Rough figures, taken from calculations and perturbed at random

* 4H-SiC (P63mc), P on C's site next to vanadium (V, which isn't a vacancy) on Si's site: approximate HSE06 association energy (P_C (q = +1) + vanadium_Si (q = +1) → (P_C-vanadium_Si) (q = +2), > 0 is attractive) 0.69 eV
* silicon (Si), Ge–In complex (GeSi–InSi): approximate HSE06 association energy (n-type limit, E_F = E_c, > 0 is attractive) -0.11 eV
* hafnium oxide (HfO2) (Pca21), Ti–vacancy complex (TiHf–VHf): approximate HSE06 (remark: Ti_Hf–v_Hf(-6) may not be converged; Ti_Hf–v_Hf can rearrange into a lower defect; v_Hf(-4) may not be converged; v_Hf can rearrange into a lower defect) association energy (Ti_Hf (q = -2) + Va_Hf (q = -4) → (Ti_Hf-Va_Hf) (q = -6), > 0 is attractive) -1.02 eV